Learned estimates of DFT results for possibly hypothetical materials:

| Compound | Theory | Remark | Result |
|---|---|---|---|
| non-crystalline SnO2-ZnO-HfO2 (molar ratio 77:20:3) | ML-r2SCAN+rVV10 | a learned potential made the glass | E-modulus 125 GPa |
| Li(110)/CaZrO3(001) stack | ML-r2SCAN+rVV10 | this method failed a lab check | ideal work of separation 1.2 J m⁻² |